These calculated values have been blurred a little, so none is exact

bixbyite In2O3 in Ia-3, complex of one Sn atom in place of a host In atom and Si at a site normally held by In at nearest-neighbour separation / approximate HSE06 / binding energy (positive if they attract) (Fermi level at the host's own trapped hole's level): -0.32 eV